Estimates for ideal, clean interfaces

TaN(10-10) (P-62m) on Bi2Al4O9(010) (Pbam) | ML-r2SCAN+rVV10 (remark: this method failed a lab check: work of separation) | work of separation per unit area 2.1 J/m^2
Nb5B6(010) (Cmmm) on In(101) (I4/mmm) | ML-r2SCAN+rVV10 | work of separation per unit area 2.9 J/m^2
P4/mmm FePt(100) on P6422 TaSi2(0001) | ML-r2SCAN+rVV10 | work of separation per unit area 4.4 J/m^2
V3Sb(100) (Pm-3n) on Pt(100) (Fm-3m) | ML-r2SCAN+rVV10 | work of separation per unit area 5.3 J/m^2
Nb3Al2C(100) (P4_132) on TaN(100) (Fm-3m) | ML-r2SCAN+rVV10 | work of separation per unit area 3.8 J/m^2
NbAs(103) (I4_1md) on Hf2Si(101) (I4/mcm) | ML-r2SCAN+rVV10 | work of separation per unit area 2.6 J/m^2
RhTe(10-10) (P6_3/mmc) on ZnS(10-10) (P6_3mc) | ML-r2SCAN+rVV10 (remark: this method failed a lab check: work of separation) | work of separation per unit area 0.4 J/m^2
Pd(111) (Fm-3m) on Zn(10-10) (P6_3/mmc) | ML-r2SCAN+rVV10 | work of separation per unit area 3.8 J/m^2
Sr2TiO4(001) (I4/mmm) on AlGaAs2(112) (P-4m2) [zincblende (110)] | ML-r2SCAN+rVV10 | work of separation per unit area 0.8 J/m^2
CoGa(110) (Pm-3m) on Ti5Te4(110) (I4/m) | ML-r2SCAN+rVV10 | work of separation per unit area 1.3 J/m^2
Fd-3m ZrW2(100) on Fm-3m Pt(111) | ML-r2SCAN+rVV10 | work of separation per unit area 6.3 J/m^2
Na(110)/baryte-structured BaSO4(100) | ML-r2SCAN+rVV10 (remark: this method failed a lab check: a work of adhesion's change between two substrates) | interface separation energy 0.7 J/m^2